Predictions of a model fitted to DFT for possibly hypothetical materials (not calculations).

## Cr (100)–ML SnSe interface
ML-r²SCAN+rVV10 with HSE06 band edges results
remark: this method failed a lab check
electron barrier height: 0.6 eV

## Na2HoF5 (C222, orthorhombic)
ML-DFT (r2SCAN) results
remark: 4f levels left out
predicted energy band gap: 7.4 eV

## La0.5Y0.5Al0.25Sc0.75O3/K0.5Ag0.5NbO3 heterostructure, coherently strained to (001)-oriented SrSn0.25Ti0.75O3
an ML model of a dielectric-dependent hybrid+SOC results
remark: this method failed a lab check
VBM of the first layer relative to the second layer: -0.5 eV

## PH34C28N3F2 (P-1)
ML-r²SCAN+rVV10 results
electron band mass: 9 m_0

## Ta3Sn on InAlAs2(001)
ML-r²SCAN with HSE06 band edges results
remark: this method failed a lab check
electron barrier height: 0.6 eV

## Ni2CuAl (Fm-3m, cubic), (110) slab
an ML model of the study of adsorption in HSE06+D4 (starting from r²SCAN+rVV10's structures) results
CO adsorption energy (HSE06+D4): -2.0 eV

## trigonal La2O2S (0001) covered by hexagonal Ru (10-10)
ML-r²SCAN+rVV10 with HSE06 band edges results
remark: this method failed a lab check
electron barrier height: 1.6 eV

## Ba6InCr(BO3)6 (R-3, rhombohedral)
ML-r²SCAN+U and HSE06 results
static k value: 10